# ML estimates (not calculations)

| Compound | Symmetry | Case | Theory | RPBE adsorption energy of CO [eV] |
|---|---|---|---|---|
| tetragonal ScPt<sub>4</sub>Zn<sub>11</sub> | P4/mmm | (111) slab | ML-RPBE | -0.9 |